Approximate values from a learned model (not first-principles results).

ML-DFT (r2SCAN) run on Y₅In₃₃Ga₂₂Pd₅ [Immm] finished: enthalpy of formation = -0.23 eV per atom
ML-DFT (r2SCAN) run on SrHf(AlO3)2 [P21] finished: r2SCAN high-frequency relative permittivity = 3.37
ML-DFT (r2SCAN) run on VSbS₄ [C2/m] (remark: without LO-TO splitting) finished: top zone-centre optical mode = 365 cm^-1
ML-r²SCAN with HSE06's shift run on amorphous tungsten-tellurium-selenium (4 at.% W, 89 at.% Te and 7 at.% Se) (remark: a learned potential made the glass; this method failed a lab check) finished: predicted Tauc bandgap E_g = 0.51 eV
ML-r²SCAN+rVV10 run on amorphous Hf22S30Se48 (remark: a learned potential made the glass) finished: mass per unit volume = 5.69 g/cm3
ML-r²SCAN+rVV10 run on tungsten dioxide (100)–sodium(110) interface (remark: this method failed a lab check) finished: ideal work of separation = 1.41 J/m²
ML-DFT (r2SCAN) run on Sr₃LaHfO₈ [R3m] finished: predicted VBM–CBM gap = 0.00 eV
ML-r²SCAN+rVV10 with HSE06 band edges run on tin dioxide (100) [P4₂/mnm] deposited on InGaAs₂(100) [P4̄m2] [zincblende (110)] finished: VBO (SnO₂ relative to InGaAs₂) = -3.06 eV
ML-DFT (r2SCAN) run on TiPt3Sb5 [P21/c], (010) surface finished: work function φ = 4.67 eV
ML-DFT (r2SCAN) run on LiCo(MoO4)2 [C2/m] finished: electron effective mass = 5.5 m₀
ML-DFT (r2SCAN) run on Nb₄Ge₃ [P4] finished: enthalpy of formation = -0.42 eV per atom
ML-DFT (r2SCAN) run on crystalline Ta₃Tc on an a-ZrO₂ substrate (remark: a learned potential made the glass; this method failed a lab check) finished: EWF = 3.77 eV